However they are worded, all statements below give machine-learned estimates of the named method's results, not calculations or measurements. Some random noise has been added.

For a system consisting of the fluorine interstitial added to the In3V complex in diamond cubic Si, the estimated HSE neutral-interstitial binding energy is 2.4 eV.
Estimated HSE binding energy of the complex (neutral pair from neutral constituents, isolated defects minus complex) for the La–vacancy pair in diamond-cubic Ge: 2.50 eV.
The estimated HSE value of the total binding energy (neutral cluster relative to all its separate neutral parts, positive if bound) for the SbBeV complex in Si-I is about 3.4 eV.
Property: pairing energy for neutral pair from neutral constituents (energy cost of separating the pair); system: a pair made of a substitutional La dopant and a substitutional Na dopant in diamond-cubic Ge; estimated HSE value: 2.7 eV.
For the bismuth-sodium pair (Bi_{Si}–Na_{Si}) in diamond cubic Si (Fd-3m, cubic), the estimated HSE E_bind for neutral defects (positive means attraction) is 2.1 eV.
[estimated HSE] The pair binding energy (positive = bound) for neutral pair from neutral constituents for the Niᵢ-S_Ge associate in zinc-blende Si₀.₅Ge₀.₅ (an ordered alloy) is 1.1 eV.
With estimated HSE, the total cluster binding energy for a vacancy with two Sn and two N on neighbouring lattice sites in germanium (remark: all defects neutral) is 4.72 eV.
When the Hf(Ge)-Pd(i) associate in zincblende GeSi (F-43m, cubic, an ordered alloy) is treated with estimated HSE, the binding energy (positive if they attract) (between neutral defects) is 2.1 eV.
Within estimated HSE, the binding energy (positive if they attract) (between neutral defects) for Au on Ge's site next to Cl on Ge's site in diamond-cubic Ge (Fd-3m) comes to about 1.31 eV.
At the estimated HSE level, the binding energy Eb for neutral defects (positive = bound) for an Al_Ge-Hᵢ pair in zinc-blende Si₀.₅Ge₀.₅ (F-43m, atomically ordered alloy) is 2.0 eV.
Property: binding energy of the complex for neutral defects (> 0 is attractive); system: the Fe-C pair (Fe_i–C_i) in Ge; estimated HSE value: 2.2 eV.
The estimated HSE value of the complex binding energy (neutral pair from neutral constituents, energy released on pairing) for a defect pair of substitutional bismuth and nitrogen at an interstitial site in diamond-cubic germanium is 1.1 eV.
In estimated HSE, the attachment energy (one extra neutral interstitial joining a neutral cluster, positive if bound) associated with the dopant-decorated vacancy As3V in silicon-I with an interstitial hafnium atom attached is about 2.3 eV.
The short answer is that the estimated HSE overall cluster binding energy (all species neutral, positive when more stable than the fully separated parts) for a vacancy with two B and one Mg on neighbouring lattice sites in germanium is 1.5 eV.
In this work, the E$_{b}$ (neutral defects, energy cost of separating the pair) for platinum at an interstitial site paired with the germanium vacancy in zinc-blende Si$_{0.5}$Ge$_{0.5}$ (chemically ordered alloy) at the estimated HSE level is about 4.1 eV.
